Estimates for ideal, clean interfaces

hexagonal WC (11-20) on orthorhombic Y4C5 (110) by ML-r²SCAN+rVV10 -> work of separation 2.91 J/m²
cubic LaS (100) on orthorhombic Ir2Si (001) by ML-r²SCAN+rVV10 -> work of separation 2.86 J/m²
rhombohedral MoB2 (10-14) on rhombohedral Ti8C5 (0001) by ML-r²SCAN+rVV10 -> work of separation 4.93 J/m²
rhombohedral Bi3Se4 (0001) on cubic VRh3 (100) by ML-r²SCAN+rVV10 -> work of separation 2.94 J/m²
P21/m TaSe3(001) on P63/mmc PdTe(10-10) by ML-r²SCAN+rVV10 -> work of separation 0.4 J/m²
hexagonal WN (10-12) on cubic YPd3 (111) by ML-r²SCAN+rVV10 -> work of separation 3.47 J/m²
cubic BP (110) on monoclinic As2Te3 (001) by ML-r²SCAN+rVV10 -> work of separation 0.66 J/m²
Ba (110) on a HfO2 (110) (polar orthorhombic hafnia structure) substrate by ML-r²SCAN+rVV10 (remark: this method failed a lab check: a work of adhesion's change between two substrates) -> work of separation 1.15 J/m²
cubic Pt (110) on cubic PaAs (100) by ML-r²SCAN+rVV10 -> work of separation 4.58 J/m²
Fd-3m LaNi2(100) on Pm-3n V3Sb(110) by ML-r²SCAN+rVV10 -> work of separation 3.9 J/m²
tetragonal K2PtCl4 (111) on trigonal Nd2O2Se (01-11) by ML-r²SCAN+rVV10 -> work of separation 0.66 J/m²
P-6m2 NbN(10-10) on I41/a CaWO4(101) by ML-r²SCAN+rVV10 (remark: this method failed a lab check: work of separation) -> work of separation 0.68 J/m²